Estimated by a model fitted to DFT

hexagonal Ho(0001)/hexagonal WC(11-20) / surrogate r2SCAN+rVV10 / work of separation: 3.92 J/m²
cubic Pd(100)/cubic Pd3Sn(111) / surrogate r2SCAN+rVV10 / work of separation: 3.22 J/m²
orthorhombic NdScO3(001)/rhombohedral CaCN2(11-20) / surrogate r2SCAN+rVV10 / work of separation: 1.38 J/m²
cubic TiTc(110)/tetragonal CdZnTe2(100) [zincblende (110)] / surrogate r2SCAN+rVV10 (remark: this method failed a lab check: work of separation) / work of separation: 1.96 J/m²